Surrogate-model predictions for possibly hypothetical materials (not first-principles results):

Calculations on AgLa2PtTb4 in Amm2, no. 38 with ML-r2SCAN yield an interband ε_2 at 1.25 eV of 31.4.

With ML-r2SCAN, we obtain for Sc3Pt2Ge in P4/mmm an interband ε_2 at 1.25 eV of 26.6.

Calculations on B4TaY in P6/mmm, no. 191 with ML-r2SCAN yield an interband ε_2 at 1.25 eV of 28.0.

Calculations on PdPt8Y3 in R3m, no. 160 with ML-r2SCAN yield an interband ε_2 at 1.25 eV of 31.7.

Calculations on O10Sr4Ta3 in I4/mmm, no. 139 with ML-r2SCAN yield an interband ε_2 at 1.25 eV of 1.00.

With ML-r2SCAN, we obtain for As4Ca3Ta4 in Immm, no. 71 an interband ε_2 at 1.25 eV of 12.9.

With ML-r2SCAN, we obtain for Au6In2Si in R-3m an interband ε_2 at 1.25 eV of 39.0.

Calculations on CMgMo2Se in P3m1, no. 156 with ML-r2SCAN+rVV10 yield an interband ε_2 at 1.25 eV of 14.8.

Calculations on Cs2Er2Bi2S in I4/mmm with ML-r2SCAN+rVV10 yield an interband ε_2 at 1.25 eV of 4.10.

With ML-r2SCAN, we obtain for MgHfIrPt in F-43m an interband ε_2 at 1.25 eV of 13.7.

With ML-r2SCAN, we obtain for LaHf2Mo in P4/mmm an interband ε_2 at 1.25 eV of 29.4.

With ML-r2SCAN, we obtain for C2PSSc4 in P-6m2, no. 187 an interband ε_2 at 1.25 eV of 8.0.

With ML-r2SCAN, we obtain for CaIn2Y4 in I-4m2, no. 119 an interband ε_2 at 1.25 eV of 29.9.

Calculations on LaRh in Pnma, no. 62 with ML-r2SCAN yield an interband ε_2 at 1.25 eV of 34.0.

Calculations on Ag2TcY3 in Cmmm, no. 65 with ML-r2SCAN yield an interband ε_2 at 1.25 eV of 20.0.

With ML-r2SCAN, we obtain for Pd5Sc4Zr in P4/mmm, no. 123 an interband ε_2 at 1.25 eV of 11.5.